Machine-learning estimates, not calculations

{"compound": "m-hafnium oxide", "system": "complex formed by the F interstitial and a P dopant on a Hf site", "method": "ML-estimated HSE06 hybrid DFT", "E_b (P_Hf^• + F_i′ ⇌ (P_Hf–F_i)^×, positive means attraction) [eV]": 0.91}
{"compound": "alpha-alumina", "system": "complex formed by a Ti dopant on an Al site and a Li dopant on an Al site", "method": "surrogate HSE06 hybrid DFT", "E_b (Li_Al^• + Ti_Al^• ⇌ (Li_Al–Ti_Al)^••, positive means attraction) [eV]": -0.01}
{"compound": "diamond cubic silicon", "space_group": "Fd-3m", "system": "complex formed by the Na interstitial and substitutional Cd", "method": "surrogate HSE06 hybrid DFT", "E_b (Cd_Si′ + Na_i^• ⇌ (Cd_Si–Na_i)^×, positive means attraction) [eV]": 0.76}
{"compound": "2H-molybdenum disulfide", "space_group": "P6_3/mmc", "system": "complex formed by an In dopant on a Mo site and a B dopant on a Mo site", "method": "ML-predicted HSE06 hybrid DFT", "E_b (neutral pair from neutral constituents, positive means attraction) [eV]": 0.67}
{"compound": "4H-SiC", "space_group": "P63mc", "system": "Ge on C's site next to interstitial C", "method": "ML-predicted HSE06 hybrid DFT", "E_b (Ge_C^× + C_i^•• ⇌ (Ge_C–C_i)^••, positive means attraction) [eV]": 0.95}
{"compound": "α-quartz germanium dioxide", "space_group": "P3_121", "system": "complex formed by a W dopant on a Ge site and a Ti dopant on a Ge site", "method": "ML-predicted HSE06 hybrid DFT", "E_b (Ti_Ge^× + W_Ge^× ⇌ (Ti_Ge–W_Ge)^×, positive means attraction) [eV]": 0.21}
{"compound": "monoclinic zirconia", "system": "complex formed by O on the Zr site and a F dopant on an O site", "method": "surrogate HSE06 hybrid DFT", "E_b (F_O^• + O_Zr′′′′ ⇌ (F_O–O_Zr)′′′, positive means attraction) [eV]": 1.7}
{"compound": "CuAu-I ordered GaInAs2", "system": "complex formed by a Na dopant on a Ga site and a Mg dopant on an In site, ordered alloy", "method": "surrogate HSE06 hybrid DFT", "E_b (Mg_In′ + Na_Ga′ ⇌ (Mg_In–Na_Ga)′′, positive means attraction) [eV]": -0.14}